Va_O⁰ in Ba8VHf3Ta4O24 (space group P4/mmm) (O-rich growth conditions) was studied in ML-r2SCAN, where its formation energy equals 6.8 eV.
Within ML-HSE06 with spin–orbit coupling, an InxGa1−xAs (x = 0.375)/GaAs1−xSbx (x = 0.5625) heterostructure, coherently strained to (110)-oriented ZnS0.25Te0.75 (remark: this method failed a lab check) is found to have a hole barrier from the first layer into the second of -0.4 eV.
The (12-32) surface of Y2CBr2 (space group R-3m) was studied in ML-r2SCAN+D4, where its ionization potential equals 4.8 eV.
Within an ML model of a dielectric-dependent hybrid with spin–orbit coupling, LaGa0.25Y0.75O3/PbSnO3 on GdScO3(001) (remark: this method failed a lab check) is found to have an electron barrier from the first layer into the second of -2.9 eV.
H_i in P-phase copper(I) tetrathiomolybdate was studied in ML-DD-RSH-CAM (remark: further charges may be stable), where its transition level above valence band (+1/0) equals 1.0 eV.
AgGe2GaS4 (space group I-42m) was studied in ML-r2SCAN, where its hole mass equals 0.8 m_e.
Sr3CuGa10 (space group Pmmm) was studied in ML-r2SCAN, where its estimated band gap equals 0.0 eV.
Within ML-r2SCAN+rVV10 with HSE06 band edges, Ibam Ba2ZnAs2(010) on I-42m Cu2CdSnTe4(001) is found to have a valence offset (film less substrate) of 0.1 eV.
Within ML-r2SCAN with HSE06's shift, amorphous Si8Te53S39 (remark: a learned potential made the glass; this method failed a lab check) is found to have an estimated Tauc gap of 0.7 eV.
a film of pyrochlore Lu2Sn2O7(110) on tetragonal BaTe3(100) was studied in ML-r2SCAN+rVV10 (remark: this method failed a lab check), where its work of separation equals 0.5 J/m².
Ca79H21 glass (density 2.260 g/cm³) was studied in ML-r2SCAN+rVV10 (remark: a learned potential made the glass), where its Young's modulus equals 29 GPa.
GaAgSbTe3 (space group P63/mmc) was studied in ML-r2SCAN, where its shear modulus equals 14 GPa.